# Properties predicted by machine learning (not first-principles results)

Within ML-DFT-r2SCAN, hexagonal ScCoO$_{3}$ [P6$_{3}$cm, No. 185] (temperature: 300) is found to have a mean lattice thermal conductivity with one isotope of each element at 300 K by the Boltzmann equation in r2SCAN of 21.5 W/(m K). Within ML-DFT-r2SCAN, monoclinic AgZnAsO$_{3}$ [Cc, No. 9] (at 300 K) is found to have an isotopically pure lattice thermal conductivity of 1.30 W/(m K). orthorhombic CuBe$_{2}$P$_{2}$N$_{5}$ [Cmc2$_{1}$, No. 36] (temperature: 300) was studied in ML-r2SCAN+rVV10, where its mean lattice thermal conductivity with one isotope of each element at 300 K by the Boltzmann equation in r2SCAN equals 27.9 W/(m K). Within ML-DFT-r2SCAN, monoclinic Cd$_{2}$GaAsN$_{4}$ [P2$_{1}$/m, No. 11] is found to have a mean lattice thermal conductivity with one isotope of each element at 300 K by the Boltzmann equation in r2SCAN of 15.0 W/(m K). triclinic MnPBr [P$\bar{1}$, No. 2] (at 300 K) was studied in ML-DFT-r2SCAN, where its isotopically pure lattice thermal conductivity equals 3.07 W/(m K). Within ML-r2SCAN+rVV10, HgGeS2 [P21/m] is found to have a mean lattice thermal conductivity with one isotope of each element at 300 K by the Boltzmann equation in r2SCAN of 1.18 W/(m K). Within ML-DFT-r2SCAN, Hg2Zn2TeS6 [C2/m] (at 300 K) is found to have an isotopically pure lattice thermal conductivity of 1.06 W/(m K). Within ML-r2SCAN+rVV10, rhombohedral ordered AlSb$_{0.5}$P$_{0.5}$ [R3m, No. 160] (temperature: 300) is found to have a mean lattice thermal conductivity with one isotope of each element at 300 K by the Boltzmann equation in r2SCAN of 39 W/(m K).